Rough figures, taken from calculations and perturbed at random.

With the approximate HSE functional, the dopant energy at the interface relative to that in bulk Si0.75Ge0.25 for Cu as an interstitial at the interface of Si0.75Ge0.25 on Si(001) (1.69×10¹⁴ per cm²) (remark: the alloy is an ordered stand-in) works out to about -0.01 eV.
In the case of the complex formed by Sn at a substitutional site and Mg at a substitutional site (SnC–MgC) in cubic diamond (carbon), the (0/−) thermodynamic transition level above the valence band edge from approximate r²SCAN is 4.1 eV.
At the approximate r²SCAN level, the metastable (2−/3−) thermodynamic transition level above the valence band edge for F on O's site next to interstitial O in HfZrO4 (Pc, an ordered alloy) (remark: the host may rearrange around F_O–O_i(-3)) is 4.21 eV.
In the case of O on N's site next to P on N's site in wurtzite GaN (P63mc), the pair binding energy for E_F at the CBM (> 0 is attractive) from approximate HSE is 0.1 eV.
In this work, the electron injection barrier for the lithiophosphate-structured Li3PO4(110)–TiN(001) interface at the approximate r²SCAN+rVV10 with HSE06 band edges level is about 3.28 eV.
The approximate HSE prediction for the pair binding energy for E_F at midgap (> 0 is attractive) of B on Mg's site next to interstitial H in MgO (Fm-3m) is 1.2 eV.
[approximate HSE06+SOC] The conduction-band offset (Zn0.75Cd0.25S0.8125Te0.1875 minus Hg0.5Mg0.5S) for Hg0.5Mg0.5S/Zn0.75Cd0.25S0.8125Te0.1875 on GaAs(110) is 0.5 eV.
Applied to a LaOBr/GaS heterobilayer (remark: this method failed a lab check: barrier for holes), approximate r²SCAN+rVV10 with HSE06 band edges gives the valence-band offset (GaS minus LaOBr) as 1.22 eV.
The approximate HSE06+SOC number for the valence-band offset (Al0.3125Ga0.6875As minus In0.625Al0.375P) of Al0.3125Ga0.6875As/In0.625Al0.375P on GaAs(001) is about 0.40 eV.
At the approximate HSE level, the metastable (+/0) thermodynamic transition level below the conduction band edge for the complex formed by a vacancy on the P sublattice and C at the P position (VP–CP) in ZB indium phosphide is 0.7 eV.
Evaluating the conduction-band offset (GaN minus Al0.25Ga0.75N) for Al0.25Ga0.75N/GaN on ZnO(0001) with approximate HSE06+SOC gives -0.4 eV.
For reference, the approximate HSE06+SOC conduction-band offset (Al0.625Ga0.375As0.4375P0.5625 minus AlAs0.6875P0.3125) for the AlP0.3125As0.6875/Al0.625Ga0.375As0.4375P0.5625 interface, coherently strained to (001)-oriented AlAs0.6875P0.3125 is 0.0 eV.
The approximate HSE value of the dopant energy at the interface relative to that in bulk InP for Sn in place of Al or In at the interface of In0.5Al0.5As on InP(001) (1.43×10¹⁴ per cm²) is -0.1 eV.
For reference, the approximate r²SCAN (VASP, relaxed) bulk-to-site segregation energy for the antimony dopant replacing silicon at site 4 of atomic plane 3 (coordinated by 4 Si) at the interface between silicon and amorphous Ti0.62Si0.38, sample 2 is -0.8 eV.
For a WSeS/PtS2 heterobilayer, the approximate r²SCAN+rVV10 with HSE06 band edges conduction-band offset (WSeS minus PtS2) is about 0.04 eV.
Checked the approximate HSE pair binding energy for neutral defects (> 0 is attractive) for the complex formed by an interstitial H atom and S at the C position (H_i–S_C) in 4H-silicon carbide (No. 186) and got about 3.35 eV.
When Al0.5625Ga0.4375Sb/Al0.0625Ga0.9375Sb on AlP0.0625Sb0.9375(001) is treated with approximate HSE06+SOC, the valence-band offset (Al0.5625Ga0.4375Sb minus Al0.0625Ga0.9375Sb) is about -0.23 eV.
For the complex formed by C at the O position and Al at the Hf position (CO–AlHf) in ordered Hf0.5Zr0.5O2 (No. 7, ordered mixed crystal), the approximate HSE pair binding energy for neutral defects (> 0 is attractive) is 3.32 eV.
